# Predictions of a model fitted to DFT (not simulated directly)

Q: What does ML-DFT (r2SCAN) give for the (110) surface of Y2Os3Si5 (Pnnm)?
A: The surface energy is 1.83 J m⁻².